README: all listed values are machine-learned estimates of what the stated method would give and should not be cited as calculations or measurements. Some random noise has been added.

For one Sc atom in an interstitial position at the interface of Si(110) with an overlayer of VSi2 (remark: an idealized interface), the segregation energy (negative when the best interface site is more stable than a site inside the semiconductor) at the ML-DFT-r2SCAN level of theory is -2.4 eV.
The entry for Bi on a host lattice site sitting between the NiSi film and the SiGe(001) surface (remark: an idealized interface) records the ML-DFT-r2SCAN segregation energy (best interface site versus semiconductor bulk, negative values favour pile-up) as about -0.87 eV.
The value we adopt for the ML-DFT-r2SCAN minimum segregation energy (interface minus semiconductor interior, at the most favourable site) of the Pd_i defect at the interface of Si(110) with an overlayer of Hf2Ga3 (remark: an idealized interface) is -2.6 eV.
With the ML-DFT-r2SCAN functional, the minimum segregation energy (interface minus semiconductor interior, at the most favourable site) for a single Ta interstitial at the plane of contact between ZrGe2 and SiGe(001) (remark: an idealized interface) works out to about -1.45 eV.
With the ML-DFT-r2SCAN functional, the minimum segregation energy (interface minus semiconductor interior, at the most favourable site) for a substitutional P atom at the plane of contact between a-Sn0.6Zn0.4O1.6 and Si(001) (remark: an idealized interface; a learned potential made the glass) works out to about -1.4 eV.
Note on the In_Si substitutional defect at the K/Si(001) interface (remark: an idealized interface): interfacial segregation energy with ML-DFT-r2SCAN is -1.9 eV.
System: the Ga-on-Si substitution placed at the BeAu (relaxed from COD 1510595)-on-Si(001) interface (remark: an idealized interface); functional: ML-DFT-r2SCAN; dopant segregation energy (best interface site relative to the semiconductor interior, negative if the interface is preferred): about -1.2 eV.
For reference, the ML-DFT-r2SCAN segregation energy per atom (most stable interface position minus a position inside the semiconductor) for H at an interstitial site placed at the TiSi (FeB type)-on-Ge(111) interface (remark: an idealized interface) is -1.9 eV.
Q: What is the ML-DFT-r2SCAN segregation energy per atom (most stable interface position minus a position inside the semiconductor) for substitutional C on the Si site at the interface that SiGe(001) forms with Sr5Si3 (relaxed from COD 8101453) (remark: an idealized interface)? A: about -0.3 eV.
Evaluating the interface segregation energy for one S atom in place of a host Si atom sitting between the Ca film and the Si(001) surface (remark: an idealized interface) with ML-DFT-r2SCAN gives -4.4 eV.
The ML-DFT-r2SCAN functional places the solute segregation energy (energy with the dopant at its preferred interface site less that with it in the semiconductor) for the As_Si substitutional defect where Be meets SiGe(001) (remark: an idealized interface) at -1.19 eV.
